CuIr3Si8 in P2/m was studied in ML-r²SCAN, quasi-harmonic to first order, where its mean linear thermal expansion coefficient at 300 K from r2SCAN equals 7.0 ×10⁻⁶ K⁻¹. Cr<sub>5</sub>Si<sub>3</sub>Te<sub>11</sub>Rh<sub>3</sub> in Cmmm, no. 65 was studied in ML-vdW-DF-cx, where its predicted band gap equals 0.00 eV. a film of Pt<sub>3</sub>In on BAs(001) was studied in ML-r2SCAN, where its interfacial energy equals 0.41 J m⁻². Within ML-r2SCAN, a-In–Sb–Te–Se (21 at.% In, 12 at.% Sb, 36 at.% Te and 31 at.% Se) (remark: a learned potential made the glass) is found to have a static relative permittivity ε<sub>r</sub> of 28.3. Mg5SiAs2 in R-3m was studied in ML-r2SCAN, where its predicted band gap equals 0.82 eV. Co–Fe–Cr–B metallic glass (69 at.% Co, 10 at.% Fe, 5 at.% Cr and 16 at.% B) was studied in ML-r2SCAN (remark: a learned potential made the glass), where its E<sub>form</sub> equals 0.07 eV/atom. Within ML-r2SCAN, Mn<sub>5</sub>Pd<sub>2</sub>Pt in P4/mmm, no. 123 is found to have a predicted band gap of 0.00 eV. bilayer GeAsSe was studied in ML-r²SCAN+rVV10 (remark: this method failed a lab check), where its W<sub>sep</sub> equals 0.272 J m⁻². Within ML-r²SCAN with hybrid band edges, amorphous Sc<sub>0.7</sub>Rh<sub>0.3</sub>O<sub>0.91</sub>N<sub>0.39</sub> deposited on 4H-SiC (remark: a learned potential made the glass; this method failed a lab check) is found to have an electron injection barrier of -0.41 eV. C<sub>22</sub>H<sub>42</sub>Si<sub>2</sub> in P-1, no. 2 was studied in ML-r²SCAN+rVV10, where its hole effective mass equals 6.6 mₑ. Within ML-r2SCAN, Hf2Nb4Ga3N3 in C2/c is found to have a predicted band gap of 0.00 eV. Within ML-r²SCAN+rVV10 with HSE06 band edges, P3121 AlPO4(0001) on P4/nmm LaOBr(001) is found to have a valence band step from LaOBr to AlPO<sub>4</sub> of -0.84 eV.